Learned estimates of DFT results for possibly hypothetical materials (not first-principles results):

* monoclinic Cu2Ga2O3S (space group C2), copper vacancy (VCu): ML-HSE06 (remark: further charges may be stable) transition level above valence band (0/-1) 0.24 eV
* Ba2ZnGe2O7 (space group P-421m), N on O's site: ML-HSE06 (remark: further charges may be stable) transition level above valence band (0/-1) 2.18 eV
* orthorhombic Ba4KAuO6 (space group Cmcm), potassium vacancy (VK): ML-HSE06 (remark: further charges may be stable) transition level above valence band (0/-1) 0.36 eV
* Li6CaSn2S6 (space group C2), As on S's site: ML-r²SCAN+rVV10 with HSE06 band edges (remark: further charges may be stable) transition level above valence band (0/-1) 0.57 eV
* cubic NbRuSb (space group F-43m), chromium atom occupying an antimony lattice site (CrSb): ML-HSE06 (remark: further charges may be stable) transition level above valence band (0/-1) 0.30 eV
* cubic BeP (space group Pn-3m), silicon atom occupying a phosphorus lattice site (SiP): ML-r²SCAN with HSE06 band edges (remark: further charges may be stable) transition level above valence band (0/-1) 0.60 eV
* GaSb (space group P63mc), Cr on Ga's site: ML-r²SCAN+rVV10 with HSE06 band edges (remark: further charges may be stable) transition level above valence band (0/-1) 0.26 eV
* hexagonal W2MoSe6 (space group P-6m2), magnesium atom occupying a molybdenum lattice site (MgMo): ML-r²SCAN+rVV10 with HSE06 band edges (remark: further charges may be stable) transition level above valence band (0/-1) 0.42 eV